- BaTc2O8 (space group P-3m1): ML-r2SCAN+rVV10 hole mass 5 m_e
- Sc2MoO6 (space group P42/mnm): ML-DFT (r2SCAN) hole mass 2.0 m_e
- BGO (Bi4Ge3O12): ML-DFT (r2SCAN) hole mass 2.6 m_e
- AlSi3N5 (space group Cm): ML-DFT (r2SCAN) hole mass 1.9 m_e
- CsCu5Se3 (space group Pmma): ML-DFT (r2SCAN) hole mass 0.6 m_e
- Na2LiTlTe2 (space group Ibam): ML-DFT (r2SCAN) hole mass 0.8 m_e
- TlF3 (space group I4): ML-DFT (r2SCAN) hole mass 6 m_e
- Sr3SnCl8 (space group I4/mmm): ML-r2SCAN+rVV10 hole mass 1.6 m_e
- HfGeCl6 (space group R-3): ML-r2SCAN+rVV10 hole mass 1.6 m_e
- Ca2Ga2O5 (space group P-1): ML-DFT (r2SCAN) hole mass 4 m_e
- Cu3Ga3Si5P8Se4 (space group P1): ML-HSE06 with spin-orbit coupling where it matters, averaged at 300 K, over all directions mean hole mass in HSE06 0.6 mₑ
- HoPS4 (space group Cmcm): ML-r2SCAN+U hole mass 1.3 m_e
- Ba9Mn11O29 (space group Imm2): ML-r2SCAN+U hole mass 15 m_e
- Rb4UO5 (space group I4/m): ML-r2SCAN+rVV10 hole mass 5 m_e
- AgNi(SO4)2 (space group P-3): ML-r2SCAN+U hole mass 4 m_e
- Li2CaPaS4 (space group Cmce): ML-r2SCAN+rVV10 hole mass 16 m_e
- K2TlScCl6 (space group R3): ML-r2SCAN+rVV10 hole mass 2.4 m_e
- Rb3Br2Cl (space group P4/mmm): ML-r2SCAN+rVV10 hole mass 2.9 m_e
- LiGaRh4Se8 (space group F-43m): ML-DFT (r2SCAN) hole mass 2.8 m_e
- BaHo2ZnIn4Se12 (space group P-31c): ML-r2SCAN+rVV10 hole mass 2.2 m_e
- GaWN3 (space group Pmn21): ML-DFT (r2SCAN) hole mass 1.2 m_e
- PtF2 (space group P21/c): ML-r2SCAN+rVV10 hole mass 1.9 m_e
- Tb2Au5F21 (space group P-1): ML-DFT (r2SCAN) hole mass 20 m_e
- C16H12FVO3 (space group P-1): ML-r2SCAN+rVV10 hole mass 16 m_e
- Ag4HgP12 (space group P21/c): ML-r2SCAN+rVV10 hole mass 0.7 m_e
- SrNiCr2O8 (space group R-3): ML-r2SCAN+U hole mass 4 m_e
- AgNS (space group Pnma): ML-DFT (r2SCAN) hole mass 0.8 m_e
- NbS2Br2 (space group P-1): ML-r2SCAN+rVV10 hole mass 3.0 m_e
- ZnIn2Se4 (space group I-4): ML-DFT (r2SCAN) hole mass 0.7 m_e
- Ag2FeBr4 (space group Cm): ML-HSE06 with spin-orbit coupling where it matters, averaged at 300 K, over all directions mean hole mass in HSE06 2.9 mₑ
- O30H8F10As4 (space group P-1): ML-r2SCAN+rVV10 hole mass 18 m_e
- CaRuBr6 (space group C2/m): ML-r2SCAN+rVV10 hole mass 4 m_e